These calculated values have been blurred a little, so none is exact

crystal  space group  system  theory  remark  result
wurtzite gallium mononitride  P6_3mc, no. 186  iron–scandium defect pair (Fe_{Ga}–Sc_{Ga})  approximate HSE  -  (0/+) charge transition level above the VBM -0.03 eV
cubic yttrium sesquioxide  Ia-3, no. 206  hafnium–hafnium defect pair (Hf_{Y}–Hf_{Y})  approximate HSE  -  (+/2+) charge transition level above the VBM 5.16 eV
beta-gallium sesquioxide  -  hafnium–titanium defect pair (Hf_{Ga}–Ti_{Ga})  approximate HSE  -  (+/2+) charge transition level above the VBM 3.08 eV
wurtzite aluminium nitride  P6_3mc, no. 186  boron–hafnium defect pair (B_{Al}–Hf_{Al})  approximate HSE  -  (−/0) charge transition level above the VBM 5.13 eV
diamond cubic elemental silicon  -  indium–nitrogen defect pair (In_{Si}–N_{Si})  approximate HSE  at or just beyond a band edge in HSE06  (−/0) charge transition level above the VBM 1.11 eV
α-aluminum(III) oxide  -  carbon–nitrogen defect pair (C_{Al}–N_{O})  approximate HSE  -  (2−/0) charge transition level above the VBM 5.15 eV
zinc-blende gallium monophosphide  F-43m, no. 216  cadmium–zinc defect pair (Cd_{Ga}–Zn_{Ga})  approximate HSE  -  (−/0) charge transition level above the VBM -0.08 eV
low quartz (silicon(IV) oxide)  -  arsenic–fluorine defect pair (As_{Si}–F_{O})  approximate HSE  -  (2−/0) charge transition level above the VBM 7.39 eV
hafnium(IV) oxide  Pca2_1, no. 29  scandium–silicon defect pair (Sc_{Hf}–Si_{Hf})  approximate HSE  the host may rearrange around Sc_Hf–Si_Hf(+1); the host may rearrange around Sc_Hf–Si_Hf(+2)  (+/2+) charge transition level above the VBM 0.48 eV
cubic diindium trioxide  -  molybdenum–zirconium defect pair (Mo_{In}–Zr_{In})  approximate HSE  -  (3+/4+) charge transition level above the VBM 0.98 eV
hexagonal lanthanum sesquioxide  -  aluminum–germanium defect pair (Al_{La}–Ge_{La})  approximate HSE  -  (−/+) charge transition level above the VBM 2.84 eV
beta-trisilicon tetranitride  -  carbon–oxygen defect pair (C_{Si}–O_{i})  approximate HSE  C_Si–O_i(-4) can rearrange into a lower defect; some electrons of C_Si–O_i(-4) may be the host's own; C_Si–O_i(-4) may not be converged; C_Si–O_i can rearrange into a lower defect  (4−/2−) charge transition level above the VBM 5.03 eV
HfZrO4  Pc  Y on Zr's site next to Y on Zr's site, an ordered alloy  approximate HSE  the host may rearrange around Y_Zr–Y_Zr(+1)  (0/+) charge transition level above the VBM 0.61 eV
cubic gallium monoarsenide  -  gallium–silicon defect pair (Ga_{As}–Si_{As})  approximate HSE  -  (2−/−) charge transition level above the VBM 0.43 eV
4H-carborundum  -  boron–oxygen defect pair (B_{C}–O_{C})  approximate HSE  -  (−/0) charge transition level above the VBM 2.73 eV
InGaZnO4  P2/m  Mg on Zn's site next to Zn on Ga's site, an ordered alloy  approximate HSE  -  (−/0) charge transition level above the VBM 0.45 eV